BaTi0.75Sn0.25O3/SrZrO3, strained to SrTiO3 (001) / an ML model of a dielectric-dependent hybrid with spin–orbit coupling (remark: this method failed a lab check) / valence-band edge of BaSn0.25Ti0.75O3 above that of SrZrO3 0.50 eV
SrTiO3/SrHf0.5Ti0.5O3 on LaAl0.75Sc0.25O3(001) / an ML model of a dielectric-dependent hybrid with spin–orbit coupling (remark: this method failed a lab check) / valence-band edge of SrTiO3 above that of SrHf0.5Ti0.5O3 0.46 eV
Ag0.5K0.5SbO3/PbSnO3, strained to KTaO3 (001) / an ML model of a dielectric-dependent hybrid with spin–orbit coupling (remark: this method failed a lab check) / valence-band edge of K0.5Ag0.5SbO3 above that of PbSnO3 -0.06 eV
NaNb0.75Ta0.25O3/SrGe0.25Ti0.75O3, strained to SrTiO3 (001) / an ML model of a dielectric-dependent hybrid with spin–orbit coupling (remark: this method failed a lab check) / valence-band edge of NaTa0.25Nb0.75O3 above that of SrTi0.75Ge0.25O3 -0.32 eV